Values estimated by a neural network for materials that may not exist:

At the ML-r²SCAN+rVV10 with HSE06 band edges level, Pt(111) on a SnO₂(110) substrate shows a barrier height ΦBn of 0.3 eV.

At the ML-r²SCAN+U level, TaFeMn₂O₆ in #11 shows an electron effective mass m* of 8 m₀.

At the ML-r²SCAN+rVV10 level, melt-quenched amorphous lanthanum tellurium zirconium silicon oxide (La₀.₆₇Te₀.₂Zr₀.₀₇Si₀.₀₆O₁.₆₆₅) (remark: a learned potential made the glass) shows a mass density ρm of 5.9 g cm⁻³.

At the ML-r²SCAN+U level, a neutral vacancy on the O sublattice in MoSnSr₂O₆ in #9 (O-rich) shows a defect formation energy of 4.4 eV.

According to ML-HSE, As₂PbC₃N₃F₁₅ in #72 has an optical permittivity ε_opt of 2.1.

According to ML-r²SCAN+rVV10, a (001)-oriented surface of TiCa₃As₄Cl₂O₁₄ in #129 has an E_vac − E_VBM of 7.9 eV.

At the ML-r²SCAN+rVV10 with HSE06 band edges level, Pnma Ir2Si(010) on C2/c GdNbO4(010) (remark: this method failed a lab check; 4f levels left out) shows a barrier height ΦBn of 1.0 eV.

According to ML-r²SCAN+rVV10 with HSE06 band edges, a trigonal Ti₂O(011̄1) contact on cubic Li₃Sb(111), coincidence cell 3 (remark: this method failed a lab check) has a barrier height ΦBn of 0.3 eV.

At the ML model of the study of adsorption in HSE06+D4 (starting from r²SCAN's structures) level, a (112̄0)-oriented surface of ZnMgY in #189 shows a HSE06+D4 adsorption energy of nitrogen of -2.3 eV.

According to ML-r²SCAN, amorphous Si45H34N14Ga7 at 1.886 g/cm³ (remark: a learned potential made the glass) has a zero-frequency dielectric constant of 9.

According to ML-r²SCAN, crystalline PdCd on amorphous Al2O3 (remark: a learned potential made the glass; this method failed a lab check) has an effective gate work function φm,eff of 4.6 eV.

At the ML model of a learned potential level, amorphous Si78Al18Y4 oxide shows a ρ_mass of 2.4 g cm⁻³.